Estimated by a model fitted to DFT

1. tetragonal La2BiO2(101) grown on cubic CdS(111)A: ML-estimated r2SCAN+rVV10 (remark: this method failed a lab check: work of separation) work of interfacial separation 1.44 J/m2
2. rhombohedral RbLaS2(0001) grown on rhombohedral Ga2O3(0001): ML-estimated r2SCAN+rVV10 work of interfacial separation 0.48 J/m2
3. tetragonal Ba2Nb5O9(001) grown on rhombohedral KSmS2(10-14): ML-estimated r2SCAN+rVV10 (remark: this method failed a lab check: work of separation) work of interfacial separation 1.28 J/m2
4. Mg(0001)/NiGe(210) (MnP type): ML-estimated r2SCAN+rVV10 (remark: this method has passed no lab check, and failed one on pairs that react) work of separation (WoS) 1.87 J/m2
5. hexagonal AuSn(0001) grown on rhombohedral La2GeI2(0001): ML-estimated r2SCAN+rVV10 (remark: this method failed a lab check: work of separation) work of interfacial separation 0.33 J/m2
6. R-3m LiPb(01-12) on Ibam Ba2ZnAs2(010): ML-estimated r2SCAN+rVV10 (remark: this method failed a lab check: work of separation) work of interfacial separation 0.66 J/m2
7. orthorhombic SrSnO3(010) grown on orthorhombic CsPbBr3(010): ML-estimated r2SCAN+rVV10 work of interfacial separation 1.08 J/m2
8. hexagonal Ti(10-10) grown on cubic HfN(100): ML-estimated r2SCAN+rVV10 work of interfacial separation 3.62 J/m2